Estimates, from a fitted model

Columns: ML-estimated C_12 [gigapascals]; ML-estimated thermal conductivity λ [W/(m K)]; ML-estimated linear thermal expansion coefficient [10⁻⁶/K]; ML-estimated formation enthalpy [eV/atom]
Mn2O7Sm2: 118 3.93 8 -2.89
Cl2CsRb (Fm-3m): 7.1 1.08 40 -2.26
Ba3Eu2O6: 58 2.21 11 -3.20
CrIrPd: 163 38.6 10 -0.10
Fe2.97Co0.03Ge: 109 15.8 13 -0.10
V0.87Cr0.13: 127 32.0 9 -0.03
Nb0.89Zr0.11: 125 24.4 8 -0.04
I3NaTe: 9.2 0.385 34 -0.64
CdF3Na: 39.3 2.27 21 -2.62
V0.92Fe0.08: 128 27.2 9 -0.05
Lu0.8Dy0.2 (P63/mmc): 31.0 11.4 10 -0.11
Gd0.8Y0.2: 25.0 7.1 11 -0.09
W3Sb0.37Te6.63: 38.0 3.20 9 -0.12
Ta0.27Zr0.73C0.91: 115 30.2 7.3 -1.01
Eu0.94Ba0.06O: 41.9 2.09 15 -3.14
Dy3Ni2Pt10: 151 20.7 10 -0.73